Ti6Sn7O26 (P21/c) | ML-r²SCAN | static dielectric constant κ 32.5
antifluorite Be2C | ML-r²SCAN | static dielectric constant κ 13.7
Cs2GaBe4F10 (P21/c) | ML-r2SCAN+U and HSE06 | static dielectric constant κ 7.0
Bi(AlF4)3 (R3m) | ML-r²SCAN | static dielectric constant κ 6.6